Learned estimates of DFT results for materials that may not exist (not calculations)

ML-hybrid DFT (HSE06) predicts that La2CuSbSe6 in P21/c has an estimated electronic band gap of 0.40 eV.
ML-r2SCAN with HSE06's shift predicts that glassy GeTeS (atomic ratio Ge:Te:S = 40:11:49) (remark: a learned potential made the glass; this method failed a lab check) has an estimated Tauc gap of 1.28 eV.